Q: What does ML-r2SCAN+rVV10 give for P63/mmc Sr(10-10) on P63/mmc WSe2(0001)?
A: The interface dipole is -1.42 eV.

Task: estimate the ML-r2SCAN+rVV10 result for Fd-3m LiZn(110) on P-4m2 Ga2AsP(100) [zincblende (110)].
Answer: interface dipole -0.65 eV

Q: What does ML-r2SCAN+rVV10 give for C2/c Ta2O5(100) on P-3m1 Ba3MgNb2O9(0001)?
A: The interface dipole is 2.90 eV.

Q: What does ML-r2SCAN+rVV10 give for orthorhombic SrN6(001) with a tetragonal Fe2B(101) overlayer?
A: The interface dipole is -0.54 eV.

Task: estimate the ML-r2SCAN+rVV10 result for tetragonal BaO2(001) with a hexagonal NbN(10-10) overlayer.
Answer: interface dipole 0.99 eV

Q: What does ML-r2SCAN+rVV10 give for cubic La2Zr2O7(110) with an orthorhombic GdAlO3(001) overlayer?
A: The interface dipole is 0.76 eV.

Q: What does ML-r2SCAN+rVV10 give for C2/c Ba2ZnO3(001) on P-42m AgIn5Se8(001)?
A: The interface dipole is -1.12 eV.

Task: estimate the ML-r2SCAN+rVV10 result for rhombohedral RbIO3(11-20) with an orthorhombic GeSe(100) overlayer.
Answer: interface dipole 0.33 eV

Q: What does ML-r2SCAN+rVV10 give for orthorhombic BaSi2O5(100) with a tetragonal MnIr(110) overlayer?
A: The interface dipole is 3.35 eV.

Task: estimate the ML-r2SCAN+rVV10 result for cubic Ge(110) with a cubic PbSe(100) overlayer.
Answer: interface dipole -0.66 eV

Q: What does ML-r2SCAN+rVV10 give for monoclinic ScVO4(010) with a tetragonal Ti5Se4(110) overlayer?
A: The interface dipole is -1.52 eV.

Q: What does ML-r2SCAN+rVV10 give for rhombohedral Ba3Nb2O8(01-12) with an orthorhombic NbB(010) overlayer?
A: The interface dipole is 1.95 eV.